Surrogate-model predictions

Q: What does ML-r2SCAN give for Ru migration by the interstitial mechanism in SiC (P63mc) (4H, charge +1)?
A: The migration barrier is 2.19 eV.

Q: What does ML-r2SCAN give for oxygen-vacancy-assisted migration of oxygen-site carbon in zircon-type ZrSiO4 (I4_1/amd) (charge state 0)?
A: The migration barrier is 2.26 eV.

Q: What does estimated HSE06 give for aluminum-site carbon neighboring aluminum-site tin (C_Al–Sn_Al) in α-Al2O3?
A: The complex binding energy ((C_Al–Sn_Al)^4- from C_Al^3- + Sn_Al^-, isolated defects minus complex) is 1.8 eV.

Task: estimate the estimated HSE06 result for Ca on Ga's site next to Sc on Ga's site in wurtzite GaN (P63mc).
Answer: complex binding energy (neutral defects, isolated defects minus complex) 0.03 eV

Q: What does ML-HSE06 give for As on Ga's site next to F on As's site in zinc-blende GaAs (F-43m)?
A: The complex binding energy ((As_Ga–F_As)^2+ from As_Ga^+ + F_As^+, isolated defects minus complex) is 1.53 eV.

Q: What does ML-estimated r2SCAN give for Sn_i migration in zinc-blende ZnS (F-43m) (charge state +2)?
A: The migration barrier is 0.99 eV.

Q: What does surrogate HSE06 give for the fluorine interstitial neighboring a silicon self-interstitial (F_i–Si_i) in quartz (SiO2) (P3_221)?
A: The complex binding energy ((F_i–Si_i)^2- from F_i^- + Si_i^-, isolated defects minus complex) is -0.32 eV.

Q: What does surrogate HSE06 give for silicon-site niobium neighboring the beryllium interstitial (Nb_Si–Be_i) in β-Si3N4 (P6_3/m) (remark: shallow levels aren't counted)?
A: The E(2−/3−) - E_VBM is 5.59 eV.

Q: What does ML-estimated HSE06 give for zirconium-site calcium neighboring an oxygen self-interstitial (Ca_Zr–O_i) in monoclinic ZrO2 (remark: shallow levels aren't counted)?
A: The E(0/2−) - E_VBM is 1.7 eV.

Task: estimate the ML-HSE06 result for Mo on Be's site next to Si on Be's site in wurtzite BeO (P63mc).
Answer: complex binding energy ((Mo_Be–Si_Be)^- from Mo_Be^- + Si_Be^0, isolated defects minus complex) 1.58 eV

Q: What does ML-estimated r2SCAN give for lanthanum-vacancy-assisted migration of lanthanum-site phosphorus in hexagonal La2O3 (P-3m1) (charge state -1)?
A: The migration barrier is 2.36 eV.

Q: What does ML-estimated HSE06 give for oxygen-site carbon neighboring oxygen-site selenium (C_O–Se_O) in ZnO (remark: shallow levels aren't counted)?
A: The E(0/−) - E_VBM is 2.21 eV.

Task: estimate the ML-r2SCAN result for I migration by the vacancy mechanism in CdTe (F-43m) (zinc-blende, on Te's site, paired with a vacancy of Te, charge +2).
Answer: migration barrier 1.46 eV

Task: estimate the ML-HSE06 result for hafnium-site indium neighboring the fluorine interstitial (In_Hf–F_i) in HfO2 (Pca2_1) (remark: shallow levels aren't counted).
Answer: E(0/−) - E_VBM 1.35 eV

Q: What does ML-predicted HSE06 give for the carbon interstitial neighboring the copper interstitial (C_i–Cu_i) in Si2N2O (Cmc2_1)?
A: The complex binding energy ((C_i–Cu_i)^- from C_i^2- + Cu_i^+, isolated defects minus complex) is 3.23 eV.

Task: estimate the estimated HSE06 result for magnesium-site aluminum neighboring magnesium-site beryllium (Al_Mg–Be_Mg) in MgO.
Answer: complex binding energy (neutral defects, isolated defects minus complex) 0.8 eV

Q: What does ML-HSE06 give for boron-site germanium neighboring boron-site magnesium (Ge_B–Mg_B) in hexagonal BN (remark: shallow levels aren't counted)?
A: The E(+/0) - E_VBM is 1.21 eV.

Task: estimate the estimated HSE06 result for aluminum-site cadmium neighboring aluminum-site scandium (Cd_Al–Sc_Al) in AlN.
Answer: complex binding energy (EF at the CBM, isolated defects minus complex) 0.03 eV

Q: What does ML-estimated HSE06 give for indium-site aluminum neighboring indium-site yttrium (Al_In–Y_In) in ZnGaInO4 (P2/m) (long-range-ordered alloy) (remark: shallow levels aren't counted)?
A: The E(+/0) - E_VBM is 0.17 eV.

Task: estimate the ML-r2SCAN result for Ta migration by the interstitial mechanism in Ge (Fd-3m) (diamond-cubic, charge +1).
Answer: migration barrier 1.58 eV

Q: What does surrogate HSE06 give for an Y vacancy complexed with Y-site Mn in cubic Y2O3 (Ia-3)?
A: The complex binding energy (EF at the CBM, isolated defects minus complex) is -0.95 eV.

Task: estimate the ML-HSE06 result for Cd on Ge's site next to Fe on Ge's site in rutile GeO2 (P42/mnm).
Answer: complex binding energy ((Cd_Ge–Fe_Ge)^+ from Cd_Ge^0 + Fe_Ge^+, isolated defects minus complex) 0.84 eV

Task: estimate the surrogate HSE06 result for gallium-site scandium neighboring a gallium self-interstitial (Sc_Ga–Ga_i) in β-Ga2O3 (remark: shallow levels aren't counted).
Answer: E(3+/+) - E_VBM 3.64 eV

Task: estimate the ML-HSE06 result for arsenic-site fluorine neighboring boron-site tin (F_As–Sn_B) in c-BAs.
Answer: complex binding energy (EF at the VBM, isolated defects minus complex) 0.43 eV

Task: estimate the ML-estimated HSE06 result for Hf on Ca's site next to Sr on Ca's site in CaF2 (Fm-3m).
Answer: complex binding energy (neutral defects, isolated defects minus complex) 0.26 eV

Q: What does ML-predicted r2SCAN give for oxygen-vacancy-assisted migration of oxygen-site arsenic in garnet Al5Y3O12 (Ia-3d) (charge state -1)?
A: The migration barrier is 3.7 eV.

Task: estimate the ML-estimated HSE06 result for P on W's site next to interstitial Li in 2H-WS2 (P63/mmc).
Answer: complex binding energy ((P_W–Li_i)^0 from P_W^- + Li_i^+, isolated defects minus complex) 0.74 eV

Task: estimate the ML-predicted HSE06 result for zirconium-site titanium neighboring zirconium-site tungsten (Ti_Zr–W_Zr) in ordered Hf0.5Zr0.5O2 (Pc) (long-range-ordered alloy).
Answer: complex binding energy ((Ti_Zr–W_Zr)^5- from Ti_Zr^2- + W_Zr^3-, isolated defects minus complex) -0.54 eV

Task: estimate the ML-r2SCAN result for B_i migration in AlAs (charge state +3).
Answer: migration barrier 0.69 eV

Task: estimate the estimated HSE06 result for oxygen-site sulfur neighboring scandium-site titanium (S_O–Ti_Sc) in cubic Sc2O3 (remark: shallow levels aren't counted).
Answer: E_CBM - E(5+/3+) 4.63 eV

Task: estimate the ML-predicted HSE06 result for a substitutional boron dopant neighboring the hydrogen interstitial (B_C–H_i) in cubic diamond (C).
Answer: complex binding energy (neutral defects, isolated defects minus complex) 3.61 eV

Q: What does ML-estimated HSE06 give for strontium-site magnesium neighboring oxygen-site phosphorus (Mg_Sr–P_O) in tetragonal TiSrO3 (remark: shallow levels aren't counted)?
A: The E(3+/+) - E_VBM is 2.07 eV.